Estimates, from a fitted model

Columns: ML-estimated coefficient of linear thermal expansion [ppm/°C]; ML-estimated coefficient of thermal conductivity [W m⁻¹ K⁻¹]; ML-estimated characteristic Debye temperature [K]; ML-estimated atomic volume [Å³ per atom]
CrFePdPt, 12, 24.9, 353, 13.76
YbCuSb2, 16, 15.2, 196, 22.4
Zn₂Ir₂S₇, 9, 7.3, 321, 17.67
SnGa2, 18, 42.2, 221, 22.3
Ge2O7SnSr, 4.8, 2.49, 409, 13.95
Sr2Gd3Bi7O17, 12, 1.02, 268, 16.27
Ba₄YB₃O₁₀, 12, 1.62, 348, 15.19
Cs₃Na(CrO₄)₂, 30, 1.28, 234, 19.13